Values estimated by a neural network for real and hypothetical materials (not simulated directly)

Al<sub>2</sub>Mn<sub>6</sub>O<sub>21</sub>Si<sub>5</sub> (P-1); ML-r²SCAN+U; estimated smallest direct band-gap energy E<sub>g</sub>,dir: 1.61 eV
Cd<sub>2</sub>O<sub>7</sub>Ta<sub>2</sub> (Cmcm); ML-r2SCAN meta-GGA; estimated smallest direct band-gap energy E<sub>g</sub>,dir: 3.03 eV
CsMg<sub>4</sub>P<sub>3</sub> (P4/mmm); ML-LAK; estimated smallest direct band-gap energy E<sub>g</sub>,dir: 2.20 eV
As<sub>3</sub>CaO<sub>13</sub>Ti<sub>3</sub> (I-43m); ML-r²SCAN+U; estimated smallest direct band-gap energy E<sub>g</sub>,dir: 0.82 eV